Estimated by a model fitted to DFT

{"compound": "tetragonal Gd2BiO2(101)/cubic Nb(111)", "method": "estimated r2SCAN+rVV10", "work of separation [J/m²]": 2.74}
{"compound": "hexagonal BaAl2O4(0001)/rhombohedral RbLaSe2(0001)", "method": "estimated r2SCAN+rVV10", "work of separation [J/m²]": 0.41}
{"compound": "Pnma BaBr2(100) on P-1 Ca2V2O7(100)", "method": "estimated r2SCAN+rVV10", "work of separation [J/m²]": 0.66}
{"compound": "P63mc MoN(10-10) on P4/nmm PaAs2(001)", "method": "estimated r2SCAN+rVV10", "work of separation [J/m²]": 2.1}
{"compound": "cubic ZrIr3(111)/cubic AgI(100)", "method": "estimated r2SCAN+rVV10", "remark": "this method failed a lab check: work of separation", "work of separation [J/m²]": 1.43}
{"compound": "P-6m2 LiPd(10-10) on P41212 SiO2(100)", "method": "estimated r2SCAN+rVV10", "remark": "this method failed a lab check: work of separation", "work of separation [J/m²]": 2.81}
{"compound": "interface between K(110) and Ti-terminated Ti2SnC(0001) (211 MAX type)", "method": "estimated r2SCAN+rVV10", "remark": "this method has passed no lab check, and failed one on pairs that react", "work of separation [J/m²]": 0.92}
{"compound": "tetragonal SnO(001)/orthorhombic SrH2(100)", "method": "estimated r2SCAN+rVV10", "work of separation [J/m²]": 0.42}
{"compound": "cubic Ag(100)/tetragonal SrGa4(101)", "method": "estimated r2SCAN+rVV10", "work of separation [J/m²]": 1.73}
{"compound": "hexagonal ZrB2(10-11)/tetragonal Zr2Ni(211)", "method": "estimated r2SCAN+rVV10", "work of separation [J/m²]": 3.94}
{"compound": "tetragonal ZnSiAs2(110)/monoclinic Zn2V2O7(021)", "method": "estimated r2SCAN+rVV10", "work of separation [J/m²]": 0.88}
{"compound": "hexagonal Hf2S(0001)/orthorhombic TlF(100)", "method": "estimated r2SCAN+rVV10", "remark": "this method failed a lab check: work of separation", "work of separation [J/m²]": 0.88}
{"compound": "Sc(0001) on TaB(101) (CrB structure)", "method": "estimated r2SCAN+rVV10", "remark": "this method has passed no lab check, and failed one on pairs that react", "work of separation [J/m²]": 3.69}
{"compound": "R-3c LaAlO3(11-20) on F-43m TaRuSb(110)", "method": "estimated r2SCAN+rVV10", "work of separation [J/m²]": 1.52}
{"compound": "cubic Co(100)/orthorhombic Pd3S(001)", "method": "estimated r2SCAN+rVV10", "work of separation [J/m²]": 3.17}
{"compound": "tetragonal Ta5Ge3(110)/cubic TaIr3(100)", "method": "estimated r2SCAN+rVV10", "work of separation [J/m²]": 5.67}
{"compound": "R-3m RbLuS2(0001) on R-3c Al2O3(0001)", "method": "estimated r2SCAN+rVV10", "work of separation [J/m²]": 0.52}
{"compound": "orthorhombic SrCaSi(001)/hexagonal BaAgSb(0001)", "method": "estimated r2SCAN+rVV10", "work of separation [J/m²]": 1.16}
{"compound": "interface between Sn(100) and ScPO4(100) (zircon type)", "method": "estimated r2SCAN+rVV10", "remark": "this method failed a lab check: a work of adhesion's change between two substrates", "work of separation [J/m²]": 0.4}
{"compound": "hexagonal Ti2GaC(0001)/orthorhombic CaBr2(110)", "method": "estimated r2SCAN+rVV10", "remark": "this method failed a lab check: work of separation", "work of separation [J/m²]": 0.93}
{"compound": "orthorhombic BaTiO3(100)/tetragonal AuBr(001)", "method": "estimated r2SCAN+rVV10", "work of separation [J/m²]": 0.45}
{"compound": "cubic HfO2(110)/tetragonal InGaP2(100) [zincblende (110)]", "method": "estimated r2SCAN+rVV10", "work of separation [J/m²]": 0.94}
{"compound": "tetragonal Nb5Si3(100)/hexagonal Tc(10-11)", "method": "estimated r2SCAN+rVV10", "work of separation [J/m²]": 4.84}
{"compound": "orthorhombic V6Si5(010)/tetragonal CuBSe2(110)", "method": "estimated r2SCAN+rVV10", "remark": "this method failed a lab check: work of separation", "work of separation [J/m²]": 1.53}